## V₄Cu₃Pt₂Au₄O₂₂ in P4/mbm
ML-r²SCAN+U results
volume-normalised absorption cross-section of a small spherical particle in water over 400–700 nm: 7.77 μm²/μm³

## Ca₄Al₃Ti in R3̄m
ML-r²SCAN results
R(450 nm): 53.5 %

## Pb₃O(OH)₂Cl₂ in C2/m
ML-r²SCAN with spin–orbit coupling results
Eg (r2SCAN+SOC): 2.87 eV

## Mg₂NiCu in P4/mmm
ML-r²SCAN results
R(450 nm): 63.9 %

## HfNiAu in Cmcm
ML-r²SCAN results
average imaginary part of the interband relative permittivity (800–2500 nm): 14.4

## V₄Te₃W₃Se₆O₄₆ in C2/c
ML-r²SCAN+rVV10 results
predicted smallest direct gap: 1.89 eV

## Y₃Ir₄Ge₁₃ in Pm3̄n
ML-r²SCAN results
Re(ε) at 633 nm: 11.1

## ZnIn₂O₄ in Fd3̄m
ML-r²SCAN results
reflectivity below the band gap: 0.116

## Au₈Ga in I4/mmm
ML-r²SCAN results
ωp,max: 7.34 eV

## SrGa₂Te₂S₂ in Cccm, 300 K
ML-r²SCAN+rVV10 results
median heat-carrier speed: 1.77 km/s

## CsAlTiO₄ in Imm2
ML-r²SCAN results
r2SCAN band gap without spin-orbit coupling: 4.77 eV

## HfAlCoIr in P31m
ML-r²SCAN results
density of states at the Fermi energy: 0.326 per eV per atom

## BeFeCoSi₇ in I4/mmm
ML-r²SCAN results
R(450 nm): 47.1 %

## Na₅CuO₂S in P4/mmm
ML-r²SCAN results
combined IR intensity of all vibrational modes: 2144 km/mol

## PCoIrS4 in Imma
ML-r²SCAN results
interband ε2 at 3 eV: 12.1

## YPd₃ in Pm3̄m
ML-GGA-PBEsol results
mean atomic volume: 16.8 Å^3/atom

## AgInGeS₄ in I4̄
ML-r²SCAN results
valence-band Fröhlich constant: 1.65

## Mn2ZrTeO8 in Cmmm
ML-HSE06 results
αe: 18.6 Å³ per formula unit

## non-crystalline Ti₀.₇₁Zn₀.₁₆Ge₀.₁₃O₁.₈₄
ML-r²SCAN with HSE06's shift results
remark: a learned potential made the glass; this method failed a lab check
refractive index at a wavelength of 633 nm: 2.266

## V₅Mo₅P₆Se₄ in P4₂/mnm
ML-r²SCAN results
largest on-site spin moment (sphere-integrated): 1.19 μB

## Nb₈Co₂Ti in C2/m
ML-r²SCAN results
min. plasma freq.: 2.73 eV

## NbRh in P4/nmm
ML-r²SCAN results
electrical resistivity times electron mean free path (ρ·λ) for transport along the best axis: 7.0 ×10⁻¹⁶ Ω m²

## YAu₆Ga in P4/mmm
ML-r²SCAN results
calculated density: 14.7 g/cc

## CeO in Fm3̄m
ML-r²SCAN results
N(EF): 0.73 per eV per atom